Machine-learning estimates, not calculations

Crystal  Case  Method  Remark  Result
polar orthorhombic HfO2  Nb_Hf-Sn_Hf pair  ML-HSE06  shallow levels aren't counted  transition level above valence band (-3/-4) 5.82 eV
zinc-blende GaAs  single C atom replacing Ga directly beside the Sr_Ga substitutional defect  surrogate HSE06  shallow levels aren't counted  thermodynamic +1/0 level above the valence band 0.06 eV